Read every value below as a machine-learned estimate of what the stated method would give, not as a calculation or measurement. Some random noise has been added.

Going by estimated r2SCAN, the dopant segregation energy (best interface site relative to the semiconductor interior, negative if the interface is preferred) for Zr on Ge(111) with the Ga-on-Ge substitution at the interface (remark: an idealized interface) should be -0.53 eV.
Entry for germanium with a substitutional Sr atom sitting right next to a substitutional Br atom: estimated HSE06 neutral-pair binding energy = 3.28 eV.
Using estimated r2SCAN+rVV10, we find that the interfacial work of separation for the NiAl(110)/CoSi(001) (FeSi structure) interface with B at an areal density of 11.3 nm^-2 (remark: this method has passed no lab check, and failed one on pairs that react) is 2.8 J/m2.
The cumulative binding energy for a cluster of three Zn and one P substituted next to a vacancy in silicon (remark: all defects neutral), according to estimated HSE06, is about 7.01 eV.
For a defect pair in BN (F-43m) with Si on the B sublattice next to substitutional In on the B site, the binding energy (neutral pair relative to its separate neutral parts, positive if bound) at the estimated HSE06 level of theory is 0.8 eV.
If estimated r2SCAN is used for Au(001) bonded to FeSi-type CoSi(110) with F at 0.90 monolayer coverage in between (remark: not checked against measurements), the resulting relaxed adhesion energy (work per area to split the interface, minimized over which surface keeps the impurity) is 0.01 J/m².
The pair binding energy (energy of the isolated neutral defects minus that of the neutral pair) obtained with estimated HSE06 for O at an interstitial site next to Zr on a host lattice site in Ge is about 1.8 eV.
In estimated HSE06, the interstitial binding energy (relative to the existing neutral cluster and a distant neutral interstitial, positive if bound) associated with a single N2V defect in Si (Fd-3m) with one Fe atom in an interstitial position attached is 1.55 eV.
For the 1NN complex of an empty In lattice site with an extra Fe atom between lattice sites in InGaZnO4 (P2/m), the neutral-state binding energy expected from estimated HSE06 is about 7.3 eV.
Question: For an interface holding 0.95 ML of N between W(110) and molybdenum disilicide-type WSi2(110) (remark: not checked against measurements), what is the interfacial work of separation (both surfaces relaxed, impurity retained by the one that binds it more strongly) in estimated r2SCAN? Answer: 2.1 J/m2.
At the estimated r2SCAN level, the interface segregation energy (lowest-energy interface site minus semiconductor bulk site) for the As-on-Si substitution at the interface that Si(001) forms with ScGe (remark: an idealized interface) is -1.5 eV.
